compound & symmetry & functional & result \\
\hline
platinum containing dissolved bromine at 700 kelvin & - & ML-DFT (r2SCAN) & ΔG$_{seg}$ at grain boundaries -0.96 eV \\
Ca2MgGaCo2Ni3 & Pccm & ML-DFT (r2SCAN) & shear modulus of elasticity 39.2 GPa \\